# Output of a DFT surrogate (not calculations)

ML-DFT-r2SCAN run on a-SiO2/(Gd,Lu)O_x/a-HfO2 (Gd:Lu = 50:50 in the interlayer) (remark: a learned potential made the glass; this method failed a lab check; the HfO2 is largely crystalline) finished: ΔV_T = -0.345 V
ML-DFT-r2SCAN run on glaserite-type LuO8P2Rb3 finished: electronic part of the relative permittivity (ε_el) = 2.69
ML-DFT-r2SCAN run on Co (space group Im-3m, cubic), isolated Nb solute atom finished: solution energy E_sol (elemental solute reference) = 0.02 eV
ML-r2SCAN, quasi-harmonic to first order run on Au3In5La2 (space group Ibam, orthorhombic) finished: mean linear thermal expansion coefficient at 300 K from r2SCAN = 14.8 10⁻⁶/K